Machine-learning estimates for real and hypothetical materials (not simulated directly)

## hexagonal ScB2(0001) deposited on cubic PbSe(110)
ML-r²SCAN+rVV10 with HSE06 band edges results
remark: this method failed a lab check
electron barrier: -0.25 eV

## 3C-Ag(100) deposited on tetragonal SnO2(100), coincidence cell 2
ML-r²SCAN+rVV10 with HSE06 band edges results
remark: this method failed a lab check
electron barrier: -0.39 eV

## hexagonal Zr(10-10) deposited on columbite-type CaNb2O6(100)
ML-r²SCAN+rVV10 with HSE06 band edges results
remark: this method failed a lab check
electron barrier: 0.72 eV

## orthorhombic Pt2Ge3(100) deposited on monoclinic Cu2GeSe3(010)
ML-r²SCAN+rVV10 with HSE06 band edges results
remark: this method failed a lab check
electron barrier: 0.08 eV

## cubic HoTl(100) deposited on B1 KF(100)
ML-r²SCAN+rVV10 with HSE06 band edges results
remark: this method failed a lab check; 4f levels left out
electron barrier: 0.32 eV

## 3C-Ag(111) deposited on cubic Ca3BiN(100)
ML-r²SCAN+rVV10 with HSE06 band edges results
remark: this method failed a lab check
electron barrier: 0.90 eV

## P63/mmc Ti3Al(0001) on Pm-3m Mg3NF3(100)
ML-r²SCAN+rVV10 with HSE06 band edges results
remark: this method failed a lab check
electron barrier: 1.89 eV

## face-centered cubic Al(100) deposited on hexagonal LiO(10-10)
ML-r²SCAN+rVV10 with HSE06 band edges results
remark: this method failed a lab check
electron barrier: 2.41 eV